Estimates, from a fitted model

Columns: ML-estimated refractive index n; ML-estimated total thermal conductivity [W/(cm K)]
I2O 3.05 0.014
LiFeTe2O8 2.08 0.042
PbMg0.7Nb0.3O3 2.33 0.017
Ca3Al2Pt3O12 2.14 0.056
Li2MoH2O5 (No. 4) 1.64 0.024
CaSi2(FeO4)2 1.85 0.040
KHC2N2 (No. 148) 1.42 0.018
K3VF6 1.40 0.016